Estimated by a model fitted to DFT

α-quartz GeO₂ [P3₁21, no. 152], Nb_{Ge}-Va_{Ge} by ML-estimated HSE06 -> binding energy (positive if they attract) (Fermi level at mid-gap) 2.11 eV
wurtzite AlN, Va_{Al}-Kᵢ by ML-HSE06 -> binding energy (positive if they attract) (v_Al(-3) + K_i(+1) → v_Al–K_i(-2)) 3.61 eV
4H-SiC, Te_{C}-Oᵢ by estimated HSE06 -> binding energy (positive if they attract) (between neutral defects) 2.1 eV
bixbyite In₂O₃ [Ia-3, no. 206], B_{In}-Mo_{In} by ML-predicted HSE06 -> binding energy (positive if they attract) (between neutral defects) 0.33 eV
HfSiO₄ [I4₁/amd, no. 141], Znᵢ migration, zircon-type, q=+1 by ML-estimated HSE06 -> migration barrier 0.24 eV
h-BN, Mg_{B}-Zr_{B} by ML-predicted HSE06 -> binding energy (positive if they attract) (Mg_B(+1) + Zr_B(+1) → Mg_B–Zr_B(+2)) 0.6 eV
monoclinic HfO2 [P21/c], vacancy of Hf next to interstitial Be by ML-estimated HSE06 -> binding energy (positive if they attract) (Fermi level at the host's own trapped hole's level) 1.01 eV
zinc-blende GaAs [F-43m, no. 216], As_{Ga}-Sc_{Ga} by ML-estimated HSE06 -> binding energy (positive if they attract) (As_Ga(+2) + Sc_Ga(0) → As_Ga–Sc_Ga(+2)) 0.04 eV
HfZrO4 [Pc], Be on Hf's site next to Mg on Zr's site, an ordered alloy by ML-HSE06 (remark: shallow levels aren't counted) -> transition level above valence band (-2/-4) 1.92 eV
Si₂N₂O [Cmc2₁, no. 36], Cᵢ migration, orthorhombic, q=-2 by ML-r2SCAN -> migration barrier 1.92 eV
α-quartz SiO₂, Be_{Si}-Va_{O} by ML-predicted HSE06 -> binding energy (positive if they attract) (Be_Si(-1) + v_O(+2) → Be_Si–v_O(+1)) 4.19 eV
diamond cubic Si [Fd-3m], B on Si's site next to S on Si's site by surrogate HSE06 -> binding energy (positive if they attract) (B_Si(-1) + S_Si(+2) → B_Si–S_Si(+1)) 0.8 eV
TiO₂ [P4₂/mnm, no. 136], Snᵢ migration, rutile, q=+2 by ML-predicted r2SCAN -> migration barrier 1.38 eV
2H-MoS2 [P63/mmc], Mn on Mo's site next to interstitial H by ML-estimated HSE06 -> binding energy (positive if they attract) (Fermi level at the conduction band's bottom) 0.14 eV
hexagonal GaN, As_{Ga}-Cl_{N} by estimated HSE06 -> binding energy (positive if they attract) (As_Ga(0) + Cl_N(+2) → As_Ga–Cl_N(+2)) 0.9 eV
theta-Al2O3 [C2/m], C on O's site next to interstitial Cu by ML-estimated HSE06 (remark: shallow levels aren't counted) -> transition level above valence band (+2/+1) 2.06 eV
wurtzite BeO, As_{O}-Va_{O} by estimated HSE06 -> binding energy (positive if they attract) (As_O(0) + v_O(+2) → As_O–v_O(+2)) 1.33 eV
monoclinic ZrO2 [P21/c], As on Zr's site next to a vacancy of Zr by ML-estimated HSE06 -> binding energy (positive if they attract) (Fermi level at the host's own trapped hole's level) 0.55 eV
C [Fd-3m, no. 227], Cᵢ-Niᵢ by estimated HSE06 -> binding energy (positive if they attract) (between neutral defects) 3.05 eV
wurtzite ZnO [P63mc], Fe on Zn's site next to interstitial Cu by surrogate HSE06 -> binding energy (positive if they attract) (Fermi level at the conduction band's bottom) 0.3 eV
2H-WSe₂, Mg_{W}-Ti_{W} by ML-predicted HSE06 -> binding energy (positive if they attract) (Mg_W(0) + Ti_W(-1) → Mg_W–Ti_W(-1)) 0.67 eV
MgO [Fm-3m, no. 225], Seᵢ migration, rock-salt, q=+2 by ML-estimated r2SCAN -> migration barrier 1.41 eV
CaF₂ [Fm-3m, no. 225], vacancy-assisted diffusion of substitutional hafnium on calcium sites, fluorite-type, q=0 by ML-estimated r2SCAN -> migration barrier 2.86 eV
Ta [Im-3m, no. 229], vacancy-assisted diffusion of substitutional antimony on tantalum sites, bcc by ML-estimated r2SCAN -> migration barrier 1.05 eV
TiC [Fm-3m, no. 225], vacancy-assisted diffusion of substitutional tungsten on carbon sites, rock-salt by surrogate r2SCAN -> migration barrier 4.32 eV
TaC [Fm-3m, no. 225], vacancy-assisted diffusion of substitutional molybdenum on tantalum sites, rock-salt by ML-predicted r2SCAN -> migration barrier 5.14 eV